Estimated by a model fitted to DFT

Within surrogate HSE06, the La_W-Nb_W pair in bulk 2H-WS2 (remark: shallow levels aren't counted) is found to have a ε(-2/-3) − E_V of 1.41 eV.
Within estimated HSE06, the Ge_Zr-P_O complex in monoclinic ZrO2 (remark: shallow levels aren't counted) is found to have a thermodynamic +5/+3 level above the valence band of 2.02 eV.
Interstitial Cu next to interstitial Cu in wurtzite GaN was studied in ML-HSE06 (remark: shallow levels aren't counted), where its position of the +2/0 level above the VBM equals 2.46 eV.
Within estimated HSE06, Ge substituting for Y paired with a K_i interstitial in bixbyite Y2O3 (remark: shallow levels aren't counted) is found to have a thermodynamic charge transition level (-1/-2) from the valence band of 4.83 eV.